Surrogate-model predictions

ML-predicted r2SCAN+rVV10 predicts that Fm-3m ScN(100) on P42/mnm MgH2(100) has an ideal work of separation (W_sep) of 0.8 J m-2.

ML-predicted r2SCAN+rVV10 predicts that Fm-3m Ir(111) on Pm-3m NbIr3(110) has an ideal work of separation (W_sep) of 5 J m-2.

ML-predicted r2SCAN+rVV10 predicts that Fm3̄m HfN(100) with an Im3̄m Ir₃Ge₇(100) overlayer has an ideal work of separation (W_sep) of 2.2 J m-2.

ML-predicted r2SCAN+rVV10 predicts that P4/nmm LaSF(001) with a Fm3̄m Co₂FeAl(100) overlayer (remark: this method failed a lab check: work of separation) has an ideal work of separation (W_sep) of 2.6 J m-2.

ML-predicted r2SCAN+rVV10 predicts that Cmcm Al₂TiO₅(010) with a Pmn2₁ Cu₂MgSiS₄(010) overlayer has an ideal work of separation (W_sep) of 0.4 J m-2.

ML-predicted r2SCAN+rVV10 gives C2/c VS₄(010) with a Fm3̄m PrN(100) overlayer an ideal work of separation (W_sep) of 0.6 J m-2.

ML-predicted r2SCAN+rVV10 gives Fm3̄m Ag(110) with a P4/mmm MnGa(001) overlayer an ideal work of separation (W_sep) of 2.6 J m-2.

ML-predicted r2SCAN+rVV10 gives Fm3̄m YB₁₂(111) with a P6/mmm HfB₂(101̄1) overlayer an ideal work of separation (W_sep) of 4.7 J m-2.